Machine-learning estimates, not calculations

We ran ML-r²SCAN+rVV10 on a film of SiTe2(01-11) (P-3m1) on ZnF2(100) (P42/mnm) (remark: this method failed a lab check: work of separation) and found that its work of interfacial separation is 0.3 J/m^2.